Estimates from a network trained on simulations for materials that may not exist (not simulated directly)

[ML-r2SCAN+rVV10] CsTbS2 (P63/mmc): electron mass (in the ab plane) = 0.48 m_e
[ML-PBEsol] Co4Rh5Pd (Amm2): lead of parallel spins over the best other order = 4 meV per magnetic atom